Estimates for ideal, clean interfaces

Compound & Functional & Remark & Ideal work of separation [J/m^2] \\
\hline
P63/mmc Ru(10-11) on F-43m YPtSb(110) & ML-predicted r²SCAN+rVV10 & this method failed a lab check: work of separation & 3.05 \\